{"formula": "BeAl4AgTe2AsSe4", "sg": "P-1", "case": "at 300 K", "xc": "ML-r2SCAN", "heat capacity weighted anharmonic linewidth percent of frequency": 1.37}